Estimates from a network trained on simulations (not simulated directly)

When the In₀.₁₈₇₅Ga₀.₈₁₂₅P/In₀.₅₆₂₅Ga₀.₄₃₇₅P interface on InP(001) is calculated with ML-HSE06 with spin–orbit coupling (remark: this method failed a lab check), the hole barrier from the first layer into the second is 0.17 eV.

We ran ML-HSE06 with spin–orbit coupling on the In₀.₀₆₂₅Ga₀.₉₃₇₅As/In₀.₃₁₂₅Al₀.₂₅Ga₀.₄₃₇₅As interface on GaAs(001) (remark: this method failed a lab check) and found that its hole barrier from the first layer into the second is 0.04 eV.

We ran ML-HSE06 with spin–orbit coupling on the Ge/In₀.₁₈₇₅Al₀.₈₁₂₅As interface on GaAs₀.₈₁₂₅P₀.₁₈₇₅(001) (remark: this method failed a lab check) and found that its hole barrier from the first layer into the second is 1.01 eV.

We ran ML-HSE06 with spin–orbit coupling on the InAs₀.₈₇₅Sb₀.₁₂₅/Ga₀.₂₅Al₀.₇₅As₀.₅₆₂₅Sb₀.₄₃₇₅ interface on In₀.₀₆₂₅Ga₀.₉₃₇₅Sb(001) (remark: this method failed a lab check) and found that its hole barrier from the first layer into the second is -0.02 eV.

When the Si/Cd₀.₆₂₅Mg₀.₃₇₅S interface on Ge(110) is calculated with ML-HSE06 with spin–orbit coupling (remark: this method failed a lab check), the hole barrier from the first layer into the second is 1.72 eV.

We ran ML-HSE06 with spin–orbit coupling on the GaSb/Al₀.₈₇₅Ga₀.₁₂₅Sb interface on GaAs₀.₃₁₂₅Sb₀.₆₈₇₅(001) (remark: this method failed a lab check) and found that its hole barrier from the first layer into the second is 0.39 eV.

When In0.25Al0.75N/Al0.875Ga0.125N on GaN(0001) is calculated with ML-HSE06 with spin–orbit coupling (remark: this method failed a lab check), the hole barrier from the first layer into the second is 0.30 eV.

When the GaAs/Si₀.₃₇₅Ge₀.₆₂₅ interface on Si₀.₇₅Ge₀.₂₅(001) is calculated with ML-HSE06 with spin–orbit coupling (remark: this method failed a lab check), the hole barrier from the first layer into the second is -0.17 eV.

When the In₀.₂₅Ga₀.₇₅As₀.₀₆₂₅Sb₀.₉₃₇₅/In₀.₃₁₂₅Al₀.₃₁₂₅Ga₀.₃₇₅Sb interface on GaSb(001) is calculated with ML-HSE06 with spin–orbit coupling (remark: this method failed a lab check), the hole barrier from the first layer into the second is 0.07 eV.

When In0.875Ga0.125As/Al0.8125Ga0.1875As0.4375Sb0.5625 on Al0.75Ga0.25As(110) is calculated with ML-HSE06 with spin–orbit coupling (remark: this method failed a lab check), the hole barrier from the first layer into the second is -0.02 eV.

When the ZnS₀.₁₂₅Se₀.₈₇₅/MgS₀.₄₃₇₅Te₀.₅₆₂₅ interface on ZnSe(001) is calculated with ML-HSE06 with spin–orbit coupling (remark: this method failed a lab check), the hole barrier from the first layer into the second is -0.48 eV.

We ran ML-HSE06 with spin–orbit coupling on the Al₀.₇₅Ga₀.₂₅As₀.₅P₀.₅/Si₀.₅₃₁₂₅Ge₀.₄₆₈₇₅ interface on GaAs(001) (remark: this method failed a lab check) and found that its hole barrier from the first layer into the second is -0.79 eV.

When the CdSe/In₀.₉₃₇₅Al₀.₀₆₂₅As interface on InAs(110) is calculated with ML-HSE06 with spin–orbit coupling (remark: this method failed a lab check), the hole barrier from the first layer into the second is -0.79 eV.

We ran ML-HSE06 with spin–orbit coupling on the InP/In₀.₆₂₅Ga₀.₃₇₅As interface on InP₀.₈₁₂₅Sb₀.₁₈₇₅(001) (remark: this method failed a lab check) and found that its hole barrier from the first layer into the second is -0.39 eV.

When Al0.125Ga0.875As0.875Sb0.125/AlAs0.125P0.875 on GaAs(001) is calculated with ML-HSE06 with spin–orbit coupling (remark: this method failed a lab check), the hole barrier from the first layer into the second is 1.02 eV.

We ran ML-HSE06 with spin–orbit coupling on the AlAs₀.₄₃₇₅Sb₀.₅₆₂₅/AlAs₀.₅₆₂₅P₀.₄₃₇₅ interface on GaAs₀.₄₃₇₅Sb₀.₅₆₂₅(110) (remark: this method failed a lab check) and found that its hole barrier from the first layer into the second is 0.55 eV.

We ran ML-HSE06 with spin–orbit coupling on InAs/In0.25Ga0.75As on AlAs0.125Sb0.875(001) (remark: this method failed a lab check) and found that its hole barrier from the first layer into the second is -0.25 eV.

We ran ML-HSE06 with spin–orbit coupling on the ZnSe₀.₉₃₇₅Te₀.₀₆₂₅/Si₀.₇₅Ge₀.₂₅ interface on Ge(110) (remark: this method failed a lab check) and found that its hole barrier from the first layer into the second is -0.91 eV.

When the Al₀.₃₁₂₅Ga₀.₆₈₇₅As/In₀.₃₁₂₅Al₀.₆₈₇₅As₀.₃₇₅P₀.₆₂₅ interface on AlP(001) is calculated with ML-HSE06 with spin–orbit coupling (remark: this method failed a lab check), the hole barrier from the first layer into the second is 0.48 eV.

We ran ML-HSE06 with spin–orbit coupling on the Hg₀.₆₈₇₅Cd₀.₀₆₂₅Mg₀.₂₅S₀.₆₈₇₅Te₀.₃₁₂₅/CdSe₀.₆₈₇₅Te₀.₃₁₂₅ interface on GaSb(001) (remark: this method failed a lab check) and found that its hole barrier from the first layer into the second is -0.06 eV.

When the In₀.₁₂₅Ga₀.₈₇₅As₀.₁₂₅Sb₀.₈₇₅/In₀.₁₂₅Al₀.₈₇₅As₀.₂₅Sb₀.₇₅ interface on GaSb(001) is calculated with ML-HSE06 with spin–orbit coupling (remark: this method failed a lab check), the hole barrier from the first layer into the second is 0.46 eV.

We ran ML-HSE06 with spin–orbit coupling on the In₀.₉₃₇₅Al₀.₀₆₂₅As₀.₈₇₅Sb₀.₁₂₅/Zn₀.₆₈₇₅Cd₀.₃₁₂₅S interface on Al₀.₅Ga₀.₅As(110) (remark: this method failed a lab check) and found that its hole barrier from the first layer into the second is 1.98 eV.

We ran ML-HSE06 with spin–orbit coupling on the CdTe/CdS₀.₃₁₂₅Te₀.₆₈₇₅ interface on GaSb(001) (remark: this method failed a lab check) and found that its hole barrier from the first layer into the second is 0.30 eV.

When the Ge₀.₉₃₇₅Sn₀.₀₆₂₅/Zn₀.₈₁₂₅Cd₀.₁₈₇₅Se interface on Si₀.₂₅Ge₀.₇₅(001) is calculated with ML-HSE06 with spin–orbit coupling (remark: this method failed a lab check), the hole barrier from the first layer into the second is 1.54 eV.